Rough figures, taken from calculations and perturbed at random

crystal & space group & case & theory & remark & result \\
\hline
monoclinic HfO2 & - & nearest-neighbour configuration of a single Si atom replacing Hf and the W-on-Hf substitution & approximate HSE06 & some electrons of Si_Hf–W_Hf(-3) may be the host's own & -2/-3 charge-state transition energy above the VBM 5.74 eV \\
4H-SiC & - & P on the Si sublattice adjacent to the C vacancy & approximate HSE06 & - & (0/-1) level measured from the valence band maximum 2.66 eV \\
α-quartz SiO2 & P3221 & B on Si's site next to a vacancy of O & approximate HSE06 & - & +1/0 level, VBM-referenced 4.07 eV \\
hafnon (HfSiO4) & - & F_O-V_Si complex & approximate HSE06 & F_O–v_Si(+1) can rearrange into a lower defect; the host may rearrange around F_O–v_Si(+1); the host may rearrange around F_O–v_Si(0); F_O–v_Si can rearrange into a lower defect & transition level above valence band (+1/0) 2.46 eV \\
α-Al2O3 & - & C in place of one O atom beside substitutional C on the Al sublattice & approximate HSE06 & the host may rearrange around C_Al–C_O(+4); a level of C_Al–C_O may be missing & location of ε(+4/+3) above the valence band edge 1.19 eV \\
bixbyite Y2O3 & - & complex of Ca occupying one Y site and the H_i defect at nearest-neighbour separation & approximate HSE06 & - & 0/-2 thermodynamic level (from VBM) 3.53 eV \\
crystalline InGaZnO4, with Ga and Zn ordered in rows & - & H interstitial next to a vacant In site & approximate HSE06 & v_In–H_i(+2) can rearrange into a lower defect; the host may rearrange around v_In–H_i(+2); the host may rearrange around v_In–H_i(+1) & energy of the +2/+1 transition above the valence band top 0.61 eV \\